Estimates from a network trained on simulations for known or invented materials (not simulated directly)

Compound, Space group, Case, Theory, Remark, Ionization energy [eV]
BaTh₄N₆ (barium thorium nitride), "Cmcm, orthorhombic", (130)-oriented surface, ML-DFT-PBEsol, -, 2.7
K2BaAs2F10, Pmmm, (111) surface, ML-DFT-r2SCAN, -, 6.7
CdSi7P2, I-4m2, (001) surface, ML-DFT-r2SCAN, -, 3.7
LaY(SmO₃)₂, "Pmc2₁, orthorhombic", (110)-oriented surface, ML-DFT-r2SCAN, 4f levels left out, 5.0
C₆H₈N₄S, "P2₁/c, monoclinic", (10-1)-oriented surface, ML-r²SCAN+rVV10, -, 5.4
Sn₄Ge₄SeS₇, "P2₁, monoclinic", (101)-oriented surface, ML-DFT-r2SCAN, -, 5.1
Al₂HfSe₅ (aluminum hafnium selenide), "P6₃mc, hexagonal", (11-20)-oriented surface, ML-r²SCAN+rVV10, -, 6.0
RbFeTeO₆, "P312, trigonal", (0001)-oriented surface, ML-DFT-r2SCAN, -, 4.5
LiBSe₂, "I4₁/amd, tetragonal", (112)-oriented surface, ML-r²SCAN+rVV10, -, 5.4
SSe, "P-3m1, trigonal", (01-12)-oriented surface, ML-r²SCAN+rVV10, -, 5.3
double perovskite LiLa₂OsO₆, -, (010)-oriented surface, ML-DFT-r2SCAN, -, 4.7
As₂Te₂S, "Pnma, orthorhombic", (100)-oriented surface, ML-r²SCAN+rVV10, -, 5.0